# Values estimated by a neural network for known or invented materials

Q: What does ML-DFT (r2SCAN) give for TiRh<sub>3</sub>Al<sub>2</sub> (space group P-3m1, #164)?
A: The formation energy is -1.06 eV atom⁻¹.

Task: estimate the ML-DFT (r2SCAN) result for AgZnIn3 (space group P21/m).
Answer: formation energy 0.04 eV atom⁻¹

Q: What does ML-DFT (r2SCAN) give for Mn<sub>3</sub>U<sub>3</sub>Se<sub>8</sub> (space group R-3m, #166)?
A: The formation energy is -1.33 eV atom⁻¹.

Q: What does ML-DFT (r2SCAN) give for Fe3Ga3Si4 (space group Im-3m)?
A: The formation energy is 0.00 eV atom⁻¹.